According to ML-r²SCAN, rhombohedral Ti3Cd2B4 [No. 160] has a B_0 of 148 GPa.